Predictions of a model fitted to DFT for materials that may not exist (not first-principles results):

According to ML-r2SCAN+rVV10, the ScIn3S2 (110) surface [I4/mmm, #139] has an E_vac − EF of 3.8 eV.
According to ML-r²SCAN, the FeMnSi5 (102) surface [Amm2, #38] has an E_vac − EF of 4.6 eV.